Surrogate-model predictions

compound; theory; remark; result
ThNi2(0001)/bismuth phosphate (0001) stack; ML-predicted r2SCAN+rVV10; this method failed a lab check: work of separation; ideal work of separation (W_sep) 2.55 J m⁻²
cobalt monogermanide (110)/chromium aluminum carbide (0001) stack; ML-predicted r2SCAN+rVV10; -; ideal work of separation (W_sep) 4.56 J m⁻²
titanium ditelluride (0001)/cubic gallium nitride (111)B stack; ML-predicted r2SCAN+rVV10; this method failed a lab check: work of separation; ideal work of separation (W_sep) 0.58 J m⁻²
F-43m InAs(110) on F-43m AlSb(110); ML-predicted r2SCAN+rVV10; -; ideal work of separation (W_sep) 1.5 J m⁻²
cerium(111) on fluorite-structured strontium fluoride (110); ML-predicted r2SCAN+rVV10; this method failed a lab check: a work of adhesion's change between two substrates; separation work 0.8 J m⁻²
Pnma Ru2Si(001) on Fm-3m TiC(100); ML-predicted r2SCAN+rVV10; -; ideal work of separation (W_sep) 3.02 J m⁻²
Mo3Ga(110)/barium hexafluorostannate (01-12) stack; ML-predicted r2SCAN+rVV10; this method failed a lab check: work of separation; ideal work of separation (W_sep) 2 J m⁻²
copper(001) on K2NiF4-structured strontium orthotitanate (001); ML-predicted r2SCAN+rVV10; this method failed a lab check: a work of adhesion's change between two substrates; separation work 1.07 J m⁻²
P4/mmm FePt(001) on I-42d MgGeP2(110); ML-predicted r2SCAN+rVV10; this method failed a lab check: work of separation; ideal work of separation (W_sep) 3.15 J m⁻²
PtSb(10-10)/YGe3(010) stack; ML-predicted r2SCAN+rVV10; -; ideal work of separation (W_sep) 1.9 J m⁻²
P63/mcm Ti5Si3(0001) on P63/mmc Li3As(10-10); ML-predicted r2SCAN+rVV10; this method failed a lab check: work of separation; ideal work of separation (W_sep) 1.63 J m⁻²
Im-3m Nb(110) on Pbcn AlTaO4(010); ML-predicted r2SCAN+rVV10; this method failed a lab check: work of separation; ideal work of separation (W_sep) 2.03 J m⁻²
silver(110)/yttrium fluoride (010) stack; ML-predicted r2SCAN+rVV10; this method failed a lab check: work of separation; ideal work of separation (W_sep) 0.42 J m⁻²
Fd-3m LaNi2(111) on Fd-3m Pd13Te3(111); ML-predicted r2SCAN+rVV10; -; ideal work of separation (W_sep) 3.38 J m⁻²
Pna21 BeSiN2(010) on P3121 GeO2(01-11); ML-predicted r2SCAN+rVV10; -; ideal work of separation (W_sep) 1.69 J m⁻²
nickel(111) on CuAl2-structured dinickel boride (101); ML-predicted r2SCAN+rVV10; this method has passed no lab check, and failed one on pairs that react; separation work 4.22 J m⁻²